At the ML-r²SCAN level, ScCaGe2Si4 (space group Amm2) shows a L* (CIELAB colour) of 80. According to ML-HSE06, Bi2Y2Te3Se3 (space group P21/m) has a normal-incidence reflectance below the band gap of 0.29. According to ML-r²SCAN, Fe4IrPt3 (space group I4/mmm) has a bandwidth of hyperbolic dispersion of 0.00 eV. At the ML-r²SCAN level, HoKCs2F6 (space group I4/m) shows an infrared intensity sum of 1815 km/mol. According to ML-r²SCAN, RbCuSe4 (space group P212121) (at 300 K) has a cutoff frequency for 90% of the phonon heat transport of 64 1/cm. At the ML-r²SCAN level, Ta4FeNi3Pb3Bi (space group R3m) shows a cohesive energy of 5.1 eV/atom. At the ML-r²SCAN + SOC level, Ba3TeS2 (space group C2/c) shows a conduction-band spin-splitting coefficient α of 0.000 eV Å. At the ML-r²SCAN+U level, Cr5Zn4Np3F30 (space group P-4m2) (T = 300 K) shows an isochoric volumetric heat capacity of 2.7 MJ/(m³ K). At the ML-r²SCAN level, Ga4PtO2S (space group P2/m) shows a wavelength of the reflectance dip of 501 nm. According to ML-HSE06 + SOC, In0.3125Ga0.6875As0.75Sb0.25/In0.375Ga0.625As on InP(001) has a predicted band gap of In0.3125Ga0.6875As0.75Sb0.25 of 0.49 eV. At the ML-r²SCAN level, ZnAu3Y2 (space group P63/mmc) shows a smallest eigenvalue of the unscreened plasma frequency tensor of 3.6 eV. At the ML-r²SCAN level, Sc2Rh3Mg (space group P-3m1) shows a single-crystal elastic constant C33 of 239 GPa. According to ML-r²SCAN+rVV10, Bi6Sc4La6Sr5As4 (space group Pmm2) has a bulk resistivity × electron mean free path of 50 ×10⁻¹⁶ Ω m². At the ML-r²SCAN level, ZnAu5Ge (space group P4/mmm) shows a magnetization M of 0.00 μB per atom. At the ML-r²SCAN level, Cr2Ca3N6 (space group I4/mmm) shows a bulk modulus B of 127 GPa. At the ML-HSE06 level, BaF3 (space group P21/m) shows a predicted direct band gap of 3.6 eV. At the ML-r²SCAN shifted to the HSE06 gap level, Mo4Zr3S2O24 (space group P1) shows a long-wavelength refractive-index anisotropy of 0.03. At the ML-r²SCAN+rVV10 with HSE06 band edges level, orthorhombic TlAgTe(101) grown on chalcopyrite-type ZnSnSb2(100) shows a conduction-band offset (TlAgTe minus ZnSnSb2) of 0.0 eV. At the ML-r²SCAN level, GaVNbC (space group P-6m2) shows a Debye temperature TD of 559 K. According to ML-r²SCAN, W4NiDy6Sr5O24 (space group P-6) (remark: 4f moments left out) has a saturation magnetisation μ_0M_s of 0.01 T. At the ML-r²SCAN level, Mn2B10H10 (space group P6422) (at 300 K) shows a median group velocity vg of the heat carriers of 3.1 km/s. According to ML-r²SCAN, Al2Cu4TiMg (space group P4/mmm) has an imaginary dielectric function ε2 (interband only) at 0.75 eV of 30. At the ML-r²SCAN+rVV10 shifted to the HSE06 gap level, C7H14Br2O3 (space group Pmn21) shows a long-wavelength refractive-index anisotropy of 0.06. At the ML-r²SCAN + SOC level, SnN (space group Cmc21) shows a r2SCAN Eg w/ SOC of 0.7 eV. According to ML-r²SCAN, Sn2ClF3 (space group P213) has a conduction-band Fröhlich electron–phonon coupling constant of 6. At the ML-r²SCAN+rVV10 with HSE06 band edges level, aluminum on the scandium site in AlScTe3 (space group Im-3m) (growth conditions most conducive to defect formation) (remark: further charges may be stable) shows a defect formation energy ΔHD,q (q = -1, EF = EV) of 1.9 eV. According to ML-r²SCAN + SOC, AsMgO3 (space group R-3) has a spin splitting of the valence band of 0.0 meV. According to ML-r²SCAN + SOC, KNa5O6 (space group Amm2) has a conduction-band spin-splitting coefficient α of 0.036 eV Å. At the ML-r²SCAN+rVV10 level, a cubic CoSi(110)/orthorhombic LaGaO3(100) stack shows an interface dipole of 1.4 eV. According to ML-r²SCAN+rVV10 and r²SCAN, AuHoS2 (space group P-31c) has an infrared intensity sum of 1009 km/mol. According to ML-r²SCAN+U shifted to the HSE06 gap, NbNiLiO4 (space group P4322) has a long-wavelength refractive-index anisotropy of 0.020. According to ML-HSEsol, of the electrons alone, at long wavelengths, ZnCN2 (space group Pca21) has a birefringence Δn of 0.48.